Estimated by a model fitted to DFT

Formula, Functional, Remark, Work of separation [J/m²]
hexagonal Hf(10-10)/cubic TbHg(100) stack, surrogate r²SCAN+rVV10, -, 2.89
Pm-3m HoHg(100) on F-43m ScNiSb(110), surrogate r²SCAN+rVV10, this method failed a lab check: work of separation, 2.44
P4/mmm CoPt(100) on Fm-3m NaCl(100), surrogate r²SCAN+rVV10, this method failed a lab check: work of separation, 0.64
orthorhombic PtO2(010)/cubic YNiBi(110) stack, surrogate r²SCAN+rVV10, -, 3.9
rhombohedral PdCoO2(0001)/rhombohedral KTbS2(0001) stack, surrogate r²SCAN+rVV10, this method failed a lab check: work of separation, 0.9
hexagonal Mg(10-10)/hexagonal Sc2O2S(0001) stack, surrogate r²SCAN+rVV10, this method failed a lab check: work of separation, 0.72
cubic Fe4N(111)/cubic CdTe(111)B stack, surrogate r²SCAN+rVV10, this method failed a lab check: work of separation, 1.93
P-3m1 SrMg2N2(0001) on P63/mmc K3Sb(10-10), surrogate r²SCAN+rVV10, -, 0.37
cubic InP(110)/cubic Ge(110) stack, surrogate r²SCAN+rVV10, -, 2.11
orthorhombic Sr2Sn(100)/rhombohedral KPrO2(10-14) stack, surrogate r²SCAN+rVV10, -, 0.51
rhombohedral Zr3O(10-11)/CsCl-type TlCl(100) stack, surrogate r²SCAN+rVV10, this method failed a lab check: work of separation, 1.6
TiN(001) on CaZrO3(001) (orthorhombic perovskite structure), surrogate r²SCAN+rVV10, this method failed a lab check: a work of adhesion's change between two substrates, 1.25
Fd-3m Si(111) on P-3m1 SnSe2(0001), surrogate r²SCAN+rVV10, -, 1.48
Im-3m W(111) on Fm-3m Co2FeAl(111), surrogate r²SCAN+rVV10, -, 5.2
hexagonal Tc(0001)/cubic RbCaF3(100) stack, surrogate r²SCAN+rVV10, this method failed a lab check: work of separation, 0.65
CsCl-type HoHg(100)/C15 ScNi2(100) stack, surrogate r²SCAN+rVV10, -, 3.22
trigonal ZrTe2(0001)/rhombohedral RbSmS2(11-20) stack, surrogate r²SCAN+rVV10, this method failed a lab check: work of separation, 0.32
β-TeO3(01-12)/cubic C(100) stack, surrogate r²SCAN+rVV10, -, 2.37
body-centered tetragonal In(101)/tetragonal Ga2AsP(100) [zincblende (110)] stack, surrogate r²SCAN+rVV10, this method failed a lab check: work of separation, 0.86
orthorhombic TiGe2(111)/tetragonal WSi2(110) stack, surrogate r²SCAN+rVV10, -, 2.46
R-3m Ba3Nb2O8(0001) on Fm-3m PbSe(100), surrogate r²SCAN+rVV10, -, 0.42
monoclinic TaAs2(20-1)/monoclinic AlNbO4(001) stack, surrogate r²SCAN+rVV10, this method failed a lab check: work of separation, 0.32
double perovskite Ca3WO6(10-1)/cubic CsPbF3(110) stack, surrogate r²SCAN+rVV10, -, 0.97
hexagonal MoSe2(0001)/trigonal ZrS2(0001) stack, surrogate r²SCAN+rVV10, -, 0.33